Surrogate-model predictions

compound, method, remark, result
film of SnO2 (101) on InGaO3 (0001), ML-estimated r²SCAN+rVV10, -, interface separation energy 1.89 J m⁻²
CaTiO3 (001) (orthorhombic perovskite type)/Tl (0001) interface, ML-estimated r²SCAN+rVV10, this method failed a lab check: a work of adhesion's change between two substrates, work of interfacial separation per unit area 0.45 J m⁻²
film of TaMoN (001) on TlInTe2 (211), ML-estimated r²SCAN+rVV10, this method failed a lab check: work of separation, interface separation energy 0.88 J m⁻²
film of CsICl2 (10-11) on CdZnTe2 (100) [zincblende (110)], ML-estimated r²SCAN+rVV10, -, interface separation energy 0.51 J m⁻²
film of Cu2SnTe3 (121) on WN (0001), ML-estimated r²SCAN+rVV10, -, interface separation energy 2.42 J m⁻²
Im-3m Nb(110) on Pm-3n W(110), ML-estimated r²SCAN+rVV10, -, interface separation energy 4.96 J m⁻²
film of PaN (100) on LaVO4 (010), ML-estimated r²SCAN+rVV10, this method failed a lab check: work of separation, interface separation energy 2.27 J m⁻²
Immm V3B4(110) on Im-3m Cr(110), ML-estimated r²SCAN+rVV10, -, interface separation energy 4.37 J m⁻²